At the ML-r2SCAN+rVV10 level, Ca<sub>4</sub>Sc<sub>3</sub>Ir<sub>2</sub>C<sub>2</sub>N<sub>2</sub> [P-3m1] shows a single-crystal elastic constant C13 of 31 GPa.
At the ML-r2SCAN level, LaSc2NiCo2Sn3 [Amm2] shows a ρλ figure of merit along the worst transport axis of 56 ×10⁻¹⁶ Ω m².
According to ML-r2SCAN+rVV10, the lithium thallium ruthenium bromide LiTl<sub>2</sub>RuBr<sub>6</sub> [P-3m1] has an ab-plane hole mass of 4 m_0.
According to ML-r2SCAN+rVV10, Tl2Hf(CO3)2 [R-3m] has a predicted direct band gap with SOC of 3.7 eV.
According to ML-r2SCAN, Ag5CdS4 [P63/m] has a reflectivity at 450 nm of 23 %.
According to ML-r2SCAN+U, the zinc manganese oxide Zn<sub>2</sub>MnO<sub>3</sub> [Cc] has a band gap pressure coefficient of 4 meV/GPa.
According to ML-r2SCAN, the yttrium cobalt osmium silicide Y<sub>2</sub>CoOs<sub>3</sub>Si<sub>4</sub> [P4<sub>2</sub>/mcm] has an elastic anisotropy (universal index) of 0.11.
At the ML-r2SCAN level, the scandium ruthenium germanide Sc<sub>4</sub>Ru<sub>3</sub>Ge [R-3m] shows a λ<sub>dip</sub> (reflectance) of 469 nm.
According to ML-r2SCAN+rVV10, Cmce FeSi2(010) on Fm-3m NaF(100) has a potential step due to the interface dipole of 2.2 eV.
According to ML-r2SCAN with HSE06 band edges, a S-on-Se antisite (S<sub>Se</sub>) in Li<sub>2</sub>CdSnSe<sub>2</sub>S<sub>2</sub> [Fmm2] (growth conditions giving the lowest defect formation energy) (remark: further charges may be stable) has an E<sub>f</sub>(q = 0, E<sub>F</sub> = E<sub>VBM</sub>) of -0.1 eV.
According to ML-r2SCAN, the (110) surface of KBaGd<sub>2</sub>PuZn<sub>2</sub>O<sub>9</sub> [I4mm] has a predicted surface bandgap E<sub>g</sub> of 0.9 eV.
At the ML-r2SCAN level, Nd<sub>2</sub>Sc<sub>3</sub>Bi<sub>2</sub>Te<sub>2</sub>IO<sub>16</sub> [P1] shows a mean energy of the longitudinal polar phonons of 55 meV.